* Na4W5S20 in P1: ML-r²SCAN r2SCAN band gap before spin-orbit correction 1.79 eV
* Sr4GeN4 in P21/c, #14: ML-r²SCAN r2SCAN band gap before spin-orbit correction 1.33 eV
* Al3GaP4 in P-43m, #215: ML-r²SCAN r2SCAN band gap before spin-orbit correction 1.92 eV
* Cs3PSe8 in I-42m, #121: ML-r²SCAN r2SCAN band gap before spin-orbit correction 1.71 eV